Predictions of a model fitted to DFT for materials that may not exist (not first-principles results).

Task: estimate the ML-r2SCAN with HSE06 band edges result for interstitial Y in YVS4 in Cmcm (in the growth that favours it most) (remark: further charges may be stable).
Answer: defect formation energy at mid-gap 0.18 eV

Task: estimate the ML-r²SCAN result for Zr2Ru3B3 in Cmcm.
Answer: enthalpy of formation -0.65 eV per atom

Q: What does ML-r2SCAN+rVV10 give for Rb6U3Sb2Br24 in P3?
A: The enthalpy of formation is -1.59 eV per atom.

Task: estimate the ML-r²SCAN result for the (001) surface of Sr4AgSn in C2/c.
Answer: workfunction 2.67 eV

Task: estimate the ML-r²SCAN result for Y2Po3O3N4 in P41.
Answer: electronic dielectric constant 8.7

Task: estimate the ML-HSE06 result for a Li-on-N antisite defect (Li_N) in Li6Zn9N8 in Pmmn (remark: further charges may be stable).
Answer: (+/0) level relative to the valence band maximum 1.31 eV

Task: estimate the ML-HSE06 result for GePo2O6 in P2_1/c.
Answer: predicted energy gap 4.79 eV

Q: What does ML-HSE06 + SOC give for an InAlSb (In content 25%)/InAsSb (Sb content 6.25%) heterostructure on a (001) InAs substrate (remark: this method failed a lab check)?
A: The valence band discontinuity ΔEv (positive if higher in the first layer) is 0.34 eV.